# Estimates from a network trained on simulations for possibly hypothetical materials

Compound; Theory; Remark; Predicted Tauc gap [eV]
non-crystalline Sb22Ge22S56; ML-r2SCAN with HSE06's shift; "a learned potential made the glass; this method failed a lab check"; 1.44
non-crystalline 89.5TiO2–10.5La2O3 (mol%); ML-r2SCAN with HSE06's shift; "a learned potential made the glass; this method failed a lab check"; 4.15
non-crystalline Si5Ge16Te70S9; ML-r2SCAN with HSE06's shift; "a learned potential made the glass; this method failed a lab check"; 0.67
amorphous Si86Al7H7 oxide; ML-r2SCAN with HSE06's shift; "a learned potential made the glass; this method failed a lab check"; 7.57